Crystal  Symmetry  System  Theory  Ionisation energy [eV]
CdRhF6  P-1  (010) surface, from the bulk band edges  ML-hybrid DFT (HSE06)  9.72